Machine-learning estimates, not calculations

We ran surrogate r²SCAN+rVV10 on Ga(010) on TaSi2(11−21) (C40 structure) (remark: this method has passed no lab check, and failed one on pairs that react) and found that its work of separation is 2.2 J/m^2. When Pm-3m Ni3Ge(100) on I4/mcm Nb5Si3(100) is calculated with surrogate r²SCAN+rVV10, the work of separation is 5.27 J/m^2. When a Cu(111)/BaMg2Sb2(0001) stack is calculated with surrogate r²SCAN+rVV10 (remark: this method failed a lab check: work of separation), the work of separation is 1.47 J/m^2. We ran surrogate r²SCAN+rVV10 on Cmcm InI(010) on Pm-3m SrZrO3(100) and found that its work of separation is 0.6 J/m^2. We ran surrogate r²SCAN+rVV10 on an AuSn(10-11)/FeCo(110) stack and found that its work of separation is 2.88 J/m^2. When an Os(10-11)/TiNb3O6(10-11) stack is calculated with surrogate r²SCAN+rVV10 (remark: this method failed a lab check: work of separation), the work of separation is 2.14 J/m^2. When Ce(001) on WSi-ended W5Si3(110) (W5Si3 structure) is calculated with surrogate r²SCAN+rVV10 (remark: this method has passed no lab check, and failed one on pairs that react), the work of separation is 3.36 J/m^2. We ran surrogate r²SCAN+rVV10 on an In(110)/MgBe2N2(10-11) stack (remark: this method failed a lab check: work of separation) and found that its work of separation is 0.38 J/m^2. We ran surrogate r²SCAN+rVV10 on a Ni3Si(110)/SiO2(110) (I-42d) stack (remark: this method failed a lab check: work of separation) and found that its work of separation is 1.9 J/m^2. We ran surrogate r²SCAN+rVV10 on a Pt(100)/KNdTe2(0001) stack (remark: this method failed a lab check: work of separation) and found that its work of separation is 0.72 J/m^2. We ran surrogate r²SCAN+rVV10 on an YB6(110)/YbPd(110) stack and found that its work of separation is 2.57 J/m^2. We ran surrogate r²SCAN+rVV10 on a HoS(100)/AgAlS2(110) stack (remark: this method failed a lab check: work of separation) and found that its work of separation is 1.09 J/m^2.